Estimates only: a machine-learned model predicted what each named method would give, and no value below is a calculation or measurement. Some random noise has been added.

Note that the surrogate DFT-HSE06 E_b (neutral pair from neutral constituents, positive = bound) for interstitial Sc next to interstitial Zn in wurtzite GaN (P63mc) is about 1.0 eV.
With the surrogate DFT-HSE06 functional, the complex binding energy (neutral defects, > 0 is attractive) for the F–C complex (F_i–C_O) in A-lanthanum oxide works out to 0.7 eV.
Surrogate DFT-HSE06 binding energy E_b for neutral defects (positive if bound) for the complex formed by substitutional C on the O site and Mn at an interstitial site in anatase (titanium dioxide): 3.9 eV.
For the E_bind (neutral defects, positive means attraction) for the complex formed by a Si substitutional on O and a Ni interstitial in monoclinic HfO2, the surrogate DFT-HSE06 value is about 3.0 eV.
With exchange and correlation described by surrogate DFT-HSE06, the complex binding energy (neutral defects, energy cost of separating the pair) for Si on O's site next to Zn on Sc's site in cubic Sc2O3 (Ia-3) is 1.8 eV.
Within surrogate DFT-HSE06, the association energy (neutral defects, energy released on pairing) for silver at an interstitial site paired with boron at an interstitial site in 2H-Se2W comes to 0.5 eV.
Based on surrogate DFT-HSE06, the E<sub>b</sub> (> 0 is attractive) for neutral defects for Re on Al's site next to interstitial Ta in α-Al2O3 (R-3c) is estimated at 3.9 eV.
The surrogate DFT-HSE06 result for the E_bind for neutral pair from neutral constituents (isolated defects minus complex) of Hf on Al's site next to P on Al's site in α-Al2O3 (R-3c) is 1.94 eV.
